Q: What does ML-DFT (r2SCAN) give for Ti3ZnRu4 (P4/mmm)?
A: The Poisson ratio is 0.302.

Q: What does ML-DFT (r2SCAN) give for GaMnV6 (R-3m, #166)?
A: The Poisson ratio is 0.270.

Q: What does ML-DFT (r2SCAN) give for Pt2Ni4Sc3 (C2/m, #12)?
A: The Poisson ratio is 0.351.

Task: estimate the ML-DFT (r2SCAN) result for GaIr2YLa (Imm2, #44).
Answer: Poisson ratio 0.369

Q: What does ML-DFT (r2SCAN) give for Zn2YCa (Fm-3m, #225)?
A: The Poisson ratio is 0.233.

Q: What does ML-DFT (r2SCAN) give for Ta10TiNb3AsRh9 (P1)?
A: The Poisson ratio is 0.339.

Q: What does ML-DFT (r2SCAN) give for InRh4Ti5 (P4/mmm, #123)?
A: The Poisson ratio is 0.327.

Q: What does ML-DFT (r2SCAN) give for SbIrS (P21/c, #14)?
A: The Poisson ratio is 0.243.

Q: What does ML-DFT (r2SCAN) give for Hf3CuRh2 (P4mm)?
A: The Poisson ratio is 0.356.

Task: estimate the ML-DFT (r2SCAN) result for CsLa2Bi6Rh12 (P1).
Answer: Poisson ratio 0.330

Task: estimate the ML-DFT (r2SCAN) result for CaAg4Zn6 (P-6m2).
Answer: Poisson ratio 0.415

Task: estimate the ML-DFT (r2SCAN) result for BaSnAs2O8 (C2/m, #12).
Answer: Poisson ratio 0.236

Task: estimate the ML-r²SCAN+rVV10 result for MnHf2Tb6S15 (P-4m2, #115).
Answer: Poisson ratio 0.292

Q: What does ML-DFT (r2SCAN) give for SrLaAl16Cd6 (Imma)?
A: The Poisson ratio is 0.308.

Q: What does ML-DFT (r2SCAN) give for CaSeS4 (Cmcm, #63)?
A: The Poisson ratio is 0.296.

Task: estimate the ML-DFT (r2SCAN) result for Ga2Cd4Mg3 (P-6m2, #187).
Answer: Poisson ratio 0.358

Q: What does ML-DFT (r2SCAN) give for Sc2RuSb2 (C2/m)?
A: The Poisson ratio is 0.314.

Q: What does ML-DFT (r2SCAN) give for La4Ga2Si6Rh3C5 (C2/m, #12)?
A: The Poisson ratio is 0.275.

Task: estimate the ML-DFT (r2SCAN) result for AlRh4Ra3 (I-43m).
Answer: Poisson ratio 0.356

Task: estimate the ML-DFT (r2SCAN) result for Ba2Ag2Sn (F-43m).
Answer: Poisson ratio 0.287

Task: estimate the ML-DFT (r2SCAN) result for YSeO4F (C2/m, #12).
Answer: Poisson ratio 0.339

Task: estimate the ML-r²SCAN+U result for Al2TiCa4SiTe5Se5 (P1, #1).
Answer: Poisson ratio 0.289

Q: What does ML-r²SCAN+U give for InMnZn2CuO5 (R3m, #160)?
A: The Poisson ratio is 0.377.

Task: estimate the ML-r²SCAN+rVV10 result for Y2S (P42/mmc, #131).
Answer: Poisson ratio 0.247

Task: estimate the ML-DFT (r2SCAN) result for YHf15B36Pd3 (R3, #146).
Answer: Poisson ratio 0.195

Q: What does ML-DFT (r2SCAN) give for Sn2Ti6N (I4/mmm, #139)?
A: The Poisson ratio is 0.357.

Task: estimate the ML-DFT (r2SCAN) result for Cu4Ti5Ba6P11 (I4/m, #87).
Answer: Poisson ratio 0.262

Q: What does ML-DFT (r2SCAN) give for Al2CrHf6 (P-62m, #189)?
A: The Poisson ratio is 0.260.

Task: estimate the ML-DFT (r2SCAN) result for Co13Si4Ni6Ge (R3m, #160).
Answer: Poisson ratio 0.311

Q: What does ML-r²SCAN+rVV10 give for Ta4NiSe4 (P21/c, #14)?
A: The Poisson ratio is 0.266.

Q: What does ML-DFT (r2SCAN) give for AlPt2Sc (Fm-3m, #225)?
A: The Poisson ratio is 0.427.

Q: What does ML-DFT (r2SCAN) give for La2Bi2P6Rh7 (P21/c, #14)?
A: The Poisson ratio is 0.318.